Surrogate-model predictions

ML-predicted r2SCAN+rVV10 gives R-3m CuFeO2(01-12) on Fm-3m KI(110) a separation work of 0.38 J/m2.